# Neural-network predictions for known or invented materials (not first-principles results)

When the PbHf$_x$Ge$_{1-x}$O$_3$ (x = 0.5)/NaTaO$_3$ heterojunction grown on LaAlO$_3$(001) is calculated with an ML model of a dielectric-dependent hybrid + spin-orbit coupling (remark: this method failed a lab check), the hole barrier from the first layer into the second is 1.39 eV. When amorphous SiO$_2$/HfO$_2$ with a mixed-oxide dipole layer (75% Sr, 25% La) is calculated with ML-r²SCAN (remark: a learned potential made the glass; this method failed a lab check; the HfO2 is largely crystalline), the threshold shift is -1.059 V. We ran ML-r²SCAN on GaNa$_6$P$_3$ (P$\bar{1}$, No. 2) and found that its static dielectric constant is 13.6. We ran ML-r²SCAN on ytterbium stannate pyrochlore and found that its shear modulus is 103 GPa. When amorphous B57Hf43 oxynitride with 71% N is calculated with ML-r2SCAN with HSE06's shift (remark: a learned potential made the glass; this method failed a lab check), the predicted Tauc gap is 3.50 eV. We ran ML-r2SCAN+rVV10 on amorphous Zn$_{0.58}$Si$_{0.31}$Sn$_{0.11}$O$_{1.42}$ (remark: a learned potential made the glass) and found that its density is 4.56 g/cm³. We ran ML-r2SCAN+rVV10 on amorphous silicon barium oxynitride (Si$_{0.93}$Ba$_{0.07}$O$_{1.404}$N$_{0.351}$) (remark: a learned potential made the glass) and found that its Young's modulus is 86 GPa. When the (01$\bar{1}$1) facet of Ta$_2$RaCa$_3$O$_9$ (P$\bar{3}$m1, No. 164) (from the bulk band edges) is calculated with ML-HSE06, the ionization potential is 5.70 eV.